Pnma Pt2Ge3(100) on I4/mcm CuAl2(110) by ML-r²SCAN+rVV10 (remark: this method failed a lab check) -> work of separation 2.73 J/m²
AuSb (10-12) (space group P6_3/mmc, no. 194) by ML-r²SCAN -> work function 4.64 eV
Hf0.79Al0.21O0.87N0.68 glass by ML-r²SCAN+rVV10 (remark: a learned potential made the glass) -> formation energy -2.72 eV/atom
Ga2CuAsSe2 (space group I-4m2, no. 119), N dopant on a Se site (N_Se), Δμ at the growth limit of lowest defect ΔHf by ML-r²SCAN with HSE06 band edges (remark: further charges may be stable) -> formation energy with Fermi level in mid gap 2.36 eV
BaHf3 (space group Pm-3n, no. 223) by ML-r²SCAN -> estimated band gap 0.00 eV
C15H9BrCrO3 (space group P-1), (22-1) surface, from the bulk band edges by ML-HSE06 -> ionization potential 6.16 eV
TiCaSeO6 (space group P312, no. 149) by ML-r²SCAN (remark: without LO-TO splitting) -> highest zone-center phonon frequency 716 cm⁻¹
TiO2/Al2O3-doped MgO glass (7.2 mol% TiO2 and 2.6 mol% Al2O3) by ML-r²SCAN+rVV10 (remark: a learned potential made the glass) -> density 3.01 g/cm³